Q: What does ML-r2SCAN meta-GGA give for a neutral Va_{Mg} center in MgPd₂ in No. 62 (Mg-rich limit)?
A: The unrelaxed formation energy is 3.14 eV.

Q: What does ML-r2SCAN meta-GGA give for ThPt₃Be in No. 99?
A: The interband ε2 (2 eV) is 22.8.

Q: What does ML-r2SCAN meta-GGA give for Rh₂Ga₃ in No. 43?
A: The interband ε2 (3 eV) is 13.5.

Task: estimate the ML-HSE06 hybrid DFT result for AgAlO₂ in No. 6.
Answer: birefringence 0.089

Q: What does ML-r2SCAN meta-GGA give for Ca₃LaPt₈ in No. 160?
A: The bulk over shear modulus is 2.39.

Task: estimate the ML-r2SCAN meta-GGA result for BaAl₂ZnO₅ in No. 62 (T = 300 K).
Answer: median speed (heat carriers) 2.60 km/s

Q: What does ML-r2SCAN+rVV10 with HSE06 band edges give for the La₂O₃(0001) [P3̄m1]/CaGa₄O₇(100) [C2/c] interface?
A: The conduction offset (film less substrate) is 1.26 eV.

Task: estimate the ML-r2SCAN + spin-orbit coupling result for CaCu2SnSe4 in P212121.
Answer: r2SCAN gap with the coupling 0.52 eV